{"compound": "Ti3MoC3", "space_group": "Cmcm", "method": "ML-r²SCAN", "hydrostatic bulk modulus [GPa]": 237}
{"compound": "Ti7Mn3Ga3Sb3", "space_group": "P-62m", "method": "ML-r²SCAN", "hydrostatic bulk modulus [GPa]": 94}
{"compound": "Ti4GeRu5", "space_group": "P4/mmm", "method": "ML-r²SCAN", "hydrostatic bulk modulus [GPa]": 236}
{"compound": "Ce2Ge3I", "space_group": "Fmmm", "method": "ML-r²SCAN", "hydrostatic bulk modulus [GPa]": 48}
{"compound": "AgZn6AlTe2S6", "space_group": "Fmm2", "method": "ML-r²SCAN", "hydrostatic bulk modulus [GPa]": 64}
{"compound": "TaTi6Zn", "space_group": "P4/mmm", "method": "ML-r²SCAN", "hydrostatic bulk modulus [GPa]": 110}
{"compound": "Li2Mn3PdW2", "space_group": "Fm-3m", "method": "ML-r²SCAN", "hydrostatic bulk modulus [GPa]": 121}
{"compound": "Pd2HfGe", "space_group": "Cmcm", "method": "ML-r²SCAN", "hydrostatic bulk modulus [GPa]": 171}
{"compound": "BaGaH5", "space_group": "Pnma", "method": "ML-r²SCAN", "hydrostatic bulk modulus [GPa]": 27}
{"compound": "YZr2F11", "space_group": "Ibam", "method": "ML-r²SCAN", "hydrostatic bulk modulus [GPa]": 95}
{"compound": "Al10Cu8Ni5Ag12", "space_group": "P4/mmm", "method": "ML-r²SCAN", "hydrostatic bulk modulus [GPa]": 132}
{"compound": "Hf2CrCo3", "space_group": "R-3m", "method": "ML-r²SCAN", "hydrostatic bulk modulus [GPa]": 153}
{"compound": "Re5ZrN6", "space_group": "C2/m", "method": "ML-r²SCAN", "hydrostatic bulk modulus [GPa]": 317}
{"compound": "Sc3FeAg3Ge2", "space_group": "P-62m", "method": "ML-r²SCAN", "hydrostatic bulk modulus [GPa]": 99}
{"compound": "Sr6Ga19Ag6Pt3", "space_group": "P1", "method": "ML-r²SCAN", "hydrostatic bulk modulus [GPa]": 67}
{"compound": "Ca2AuGa7", "space_group": "P-4m2", "method": "ML-r²SCAN", "hydrostatic bulk modulus [GPa]": 68}